Output of a DFT surrogate for possibly hypothetical materials

With ML-r²SCAN, we obtain for a stack with a mixed oxide of gallium (50%) and lanthanum (50%) between amorphous SiO2 and amorphous HfO2 (remark: a learned potential made the glass; this method failed a lab check; the HfO2 is largely crystalline) a threshold shift of -0.357 V. Calculations on the barium niobium oxide Ba3Nb2O8 (No. 12) with ML-r²SCAN+rVV10 yield a predicted band gap of 4.88 eV. With ML-r²SCAN, we obtain for the calcium zinc oxide Ca4ZnO5 (No. 12) an electronic permittivity by r2SCAN of 3.79. With ML-HSE06 + spin-orbit coupling, we obtain for In0.5Ga0.5P/In0.3125Ga0.6875As0.6875P0.3125 on GaAs(110) (remark: this method failed a lab check) an electron barrier from the first layer into the second of -0.25 eV. Calculations on Y3Al8Cu12Ge16 (P4/mmm) with ML-r²SCAN yield a plasma frequency of 3.56 eV. With ML-r²SCAN, we obtain for the cesium iridium lead hydride CsIrPbH6 (No. 156) a formation energy of -0.21 eV/atom. With ML-r²SCAN with HSE06 band edges, we obtain for arsenic-site oxygen (O_As) in mercury arsenide HgAs2 (No. 96) (remark: further charges may be stable) a transition level above valence band (0/-1) of 0.63 eV. Calculations on HfSc2Au6 (C2/m) with ML-r²SCAN yield a predicted band gap of 0.00 eV.